Compound  Symmetry  Case  Method  Remark  Result
monoclinic HfLa2O5  C2/c, no. 15  O self-interstitial (O_i), at the defect's most favorable μ limit  ML-r²SCAN with HSE06 band edges  further charges may be stable  energy of defect formation with the Fermi level at the gap centre 0.42 eV
melt-quenched amorphous Sn4Te21Se75 (at.%)  -  -  ML-r²SCAN+rVV10  a learned potential made the glass  gravimetric density 4.70 g/cm3
cubic BP  F-43m, no. 216  migration of the B vacancy, ion charge: 3, path: the easiest  ML-r²SCAN on a learned potential's paths  -  migration energy barrier 3.70 eV
tetragonal MoN2Ta2  I422, no. 97  -  ML-DFT-r2SCAN  -  estimated E_gap 0.00 eV
orthorhombic B4Fe2Ir  Immm, no. 71  neutral vacancy on the Ir sublattice (V_Ir), μ_Ir at the Ir-rich limit  ML-DFT-r2SCAN  -  formation energy E_f 1.48 eV
amorphous Zn47S30Hf23 oxide  -  -  ML-r²SCAN+rVV10  a learned potential made the glass  formation energy per atom (E_form) -2.35 eV/atom
melt-quenched amorphous MgO–Nb2O5 (91.3 mol% MgO, 8.7 mol% Nb2O5)  -  -  ML-r²SCAN+rVV10  a learned potential made the glass  formation energy per atom (E_form) -2.91 eV/atom
ZnO(0001) with a Nb3Sn overlayer  -  -  ML-DFT-r2SCAN  -  interfacial energy γ -1.49 J m-2
orthorhombic Au2CuTaTe4  I222, no. 23  interstitial H atom (H_i)  an ML model of the study of a defect (r²SCAN+rVV10, against HSE06's band edges)  further charges may be stable  E_form (mid-gap Fermi level, growth conditions favoring the defect) 1.32 eV
rhombohedral AlGeH3CO3  R-3, no. 148  -  ML-DFT-r2SCAN  -  electronic part of the relative permittivity at the r²SCAN level 2.62
monoclinic Cd3O11RbV3  P21/c, no. 14  -  ML-r²SCAN+rVV10  -  G 26.6 GPa
monoclinic CaNdNiO6Ta  Pc, no. 7  -  ML-r²SCAN+U  -  electron band mass 7.3 m₀
RuTe2(110)/HgCdTe2(100) [zincblende (110)], lattice match 3  -  -  ML-r²SCAN+rVV10 with HSE06 band edges  -  barrier height for holes going from RuTe2 to HgCdTe2 -0.36 eV
orthorhombic MgNiY  Cmcm, no. 63  (113) surface plane  an ML model of the study of adsorption in HSE06 (starting from r²SCAN's structures)  -  ΔE_ads(CO) at the HSE06 level -1.97 eV
ZrRuMg  Cmcm  -  ML-DFT-r2SCAN  -  G 49 GPa
tetragonal Ac2O2Te  I4/mmm, no. 139  -  ML-DFT-r2SCAN  -  high-frequency dielectric constant ε_∞ 5.69